Estimates, from a fitted model

Yes — the room-temperature ML-estimated Debye characteristic temperature of Mn17S15 is 221 K.

In the case of AsF3 (arsenic(III) fluoride), the room-temperature ML-estimated Debye temperature is 210 K.